{"formula": "LiAs", "sg": "P2_1/c, monoclinic", "case": "neutral lithium-site vacancy, μ_Li at the Li-rich limit", "xc": "ML-r2SCAN", "formation energy [eV]": 1.8}
{"formula": "Ti5NbIr4Pt2Al4Sb2", "sg": "Amm2, orthorhombic", "case": "neutral platinum-site vacancy, μ_Pt at the Pt-rich limit", "xc": "ML-r2SCAN", "formation energy [eV]": 3.3}
{"formula": "Ca12Mg9Zn3W8O48", "sg": "P-1, triclinic", "case": "neutral tungsten-site vacancy, μ_W at the W-rich limit", "xc": "ML-r2SCAN", "formation energy [eV]": 14.6}
{"formula": "Al2Hf3N5", "sg": "P3m1, trigonal", "case": "neutral aluminum-site vacancy, μ_Al at the Al-rich limit", "xc": "ML-r2SCAN", "formation energy [eV]": 1.0}
{"formula": "Sr10As2Se7", "sg": "C2/m, monoclinic", "case": "neutral strontium-site vacancy, μ_Sr at the Sr-rich limit", "xc": "ML-r2SCAN+rVV10", "formation energy [eV]": 4.2}
{"formula": "NaAgCdSe2", "sg": "P3m1, trigonal", "case": "neutral silver-site vacancy, μ_Ag at the Ag-rich limit", "xc": "ML-r2SCAN+rVV10", "formation energy [eV]": 0.5}
{"formula": "CaLaC4", "sg": "C2/m", "case": "neutral C vacancy, C-rich", "xc": "ML-r2SCAN", "formation energy [eV]": 1.5}
{"formula": "NaAuO2", "sg": "Cmcm, orthorhombic", "case": "neutral oxygen-site vacancy, μ_O at the O-rich limit", "xc": "ML-r2SCAN", "formation energy [eV]": 2.0}
{"formula": "SrLa3Ni9As8Pd3", "sg": "R3m, rhombohedral", "case": "neutral strontium-site vacancy, μ_Sr at the Sr-rich limit", "xc": "ML-r2SCAN", "formation energy [eV]": 3.7}
{"formula": "CsLi6Se4", "sg": "I4/mmm, tetragonal", "case": "neutral lithium-site vacancy, μ_Li at the Li-rich limit", "xc": "ML-r2SCAN", "formation energy [eV]": 2.8}
{"formula": "La8RuAg2N", "sg": "P-1, triclinic", "case": "neutral nitrogen-site vacancy, μ_N at the N-rich limit", "xc": "ML-r2SCAN", "formation energy [eV]": 3.3}
{"formula": "Ba2SrLaRu2Au2O12", "sg": "P4_2/nnm, tetragonal", "case": "neutral oxygen-site vacancy, μ_O at the O-rich limit", "xc": "ML-r2SCAN", "formation energy [eV]": 1.9}